Estimates for ideal, clean interfaces

With estimated r2SCAN+rVV10, we obtain for the Mn2Au (110)/TiN (100) interface a work of separation (WoS) of 1.55 J/m^2.

With estimated r2SCAN+rVV10, we obtain for Fm-3m ThP(100) on I-42d ZnSnAs2(100) (remark: this method failed a lab check: work of separation) a work of separation (WoS) of 1.43 J/m^2.

With estimated r2SCAN+rVV10, we obtain for the Na3AgO2 (110)/BaMgF4 (010) interface a work of separation (WoS) of 0.72 J/m^2.

Calculations on the Ti2GaC (10-10)/FePt (101) interface with estimated r2SCAN+rVV10 yield a work of separation (WoS) of 2.25 J/m^2.

Calculations on Pnma NiGe(101) on R-3m Sr2NBr(0001) with estimated r2SCAN+rVV10 (remark: this method failed a lab check: work of separation) yield a work of separation (WoS) of 0.41 J/m^2.

With estimated r2SCAN+rVV10, we obtain for the Si3Ge (210) [diamond structure (310)]/As2S3 (010) interface a work of separation (WoS) of 0.98 J/m^2.

Calculations on the Ir (111)/BaGeF6 (11-20) interface with estimated r2SCAN+rVV10 (remark: this method failed a lab check: work of separation) yield a work of separation (WoS) of 0.46 J/m^2.

Calculations on the RbSmSe2 (0001)/Sr3V2O8 (01-12) interface with estimated r2SCAN+rVV10 yield a work of separation (WoS) of 0.42 J/m^2.

Calculations on the trigonal GeO2 (10-10)/K2SiF6 (111) interface with estimated r2SCAN+rVV10 yield a work of separation (WoS) of 0.55 J/m^2.

With estimated r2SCAN+rVV10, we obtain for the Ni3B (010)/Al4CO4 (110) interface (remark: this method failed a lab check: work of separation) a work of separation (WoS) of 1.47 J/m^2.

With estimated r2SCAN+rVV10, we obtain for F-43m InP(110) on I-42d CdSnP2(101) a work of separation (WoS) of 1.06 J/m^2.

Calculations on I41/amd WB(001) on P21/m ZrTe3(001) with estimated r2SCAN+rVV10 yield a work of separation (WoS) of 0.91 J/m^2.

Calculations on the BaAl2O4 (0001)/InSb (111)B interface with estimated r2SCAN+rVV10 yield a work of separation (WoS) of 0.76 J/m^2.

With estimated r2SCAN+rVV10, we obtain for the TaNi2 (001)/Zr3GeO8 (001) interface (remark: this method failed a lab check: work of separation) a work of separation (WoS) of 1.7 J/m^2.

With estimated r2SCAN+rVV10, we obtain for I4/mmm SrO2(001) on Pnma LaBO3(101) a work of separation (WoS) of 0.62 J/m^2.

Calculations on the Au (100)/Cs2S (100) interface with estimated r2SCAN+rVV10 (remark: this method failed a lab check: work of separation) yield a work of separation (WoS) of 0.54 J/m^2.

Calculations on Pb(111) on Zr-ended SrZrO3(010) (orthorhombic perovskite structure) with estimated r2SCAN+rVV10 (remark: this method failed a lab check: a work of adhesion's change between two substrates) yield an interfacial cleavage energy of 0.62 J/m^2.

With estimated r2SCAN+rVV10, we obtain for the Pd7Se2 (001)/V3B2 (201) interface a work of separation (WoS) of 3.82 J/m^2.

Calculations on the CuAl2 (101)/Sc5Ge3 (0001) interface with estimated r2SCAN+rVV10 yield a work of separation (WoS) of 2.72 J/m^2.

Calculations on the YZn (110)/Na3As (0001) interface with estimated r2SCAN+rVV10 (remark: this method failed a lab check: work of separation) yield a work of separation (WoS) of 0.78 J/m^2.

With estimated r2SCAN+rVV10, we obtain for the TiAl-terminated antiperovskite-structured Ti3AlC (001)/Ru (0001) interface (remark: this method has passed no lab check, and failed one on pairs that react) an interfacial cleavage energy of 4.38 J/m^2.

Calculations on the SrTl (100)/Cr2AlC (0001) interface with estimated r2SCAN+rVV10 yield a work of separation (WoS) of 2.65 J/m^2.

With estimated r2SCAN+rVV10, we obtain for the Ag2SO4 (011)/Sr2Ta2O7 (010) interface a work of separation (WoS) of 0.96 J/m^2.

With estimated r2SCAN+rVV10, we obtain for the CuAl2 (101)/Ta2B (101) interface a work of separation (WoS) of 4.63 J/m^2.